Estimates, from a fitted model

Columns: ML-estimated incompressibility [GPa]; ML-estimated Young's modulus [GPa]; ML-estimated highest phonon frequency [meV]; ML-estimated enthalpy of formation [eV/atom]
FePbS2I | 31.6 36.3 47.5 -0.53
YbSbS4 | 41.9 48.2 48.3 -0.98
Ta0.75Nb0.25Si2 | 192 366 51.3 -0.50
Rb3FeO3 | 40.5 37.2 74.4 -1.64
ErScSnRh | 98 108 29.0 -0.88
Si4Al5 | 82 112 53.4 -0.04
LiScCr4O8 | 187 198 88.7 -2.68
MnMgO2 | 159 209 58.3 -2.58
VRh0.0088C0.8672 [Fm-3m, #225] | 262 417 95.1 -0.59
Gd3Sc2InFe | 58 76 27.6 -0.33
Ba0.42Ni4Sb10.9Ge1.1 | 84 109 28.5 -0.23
RbGd2Cl7 | 28.4 32.7 32.7 -2.57
Zr4Ga2N | 146 200 65.4 -1.03
SbPbO2F | 46.2 57 80.6 -1.70
HfCd3Te2O11 | 159 166 99.2 -1.79
NaSrCl3 [Pnma, #62] | 26.6 31.8 30.4 -2.55
Nb4C5 | 283 456 88.7 -0.59
Pd0.94Pt0.06 | 200 139 27.4 -0.02
BiPb2O5 | 96 101 76.2 -1.08
Cr2AlN | 155 249 71.7 -0.53
SrV2Co3H2O10 | 90 106 202 -1.98
YLa0.08Ti0.92Co11 | 151 166 41.1 -0.15
LaGa12Pd4 | 102 108 30.6 -0.51
BiLaO3 | 74 90 72.7 -2.50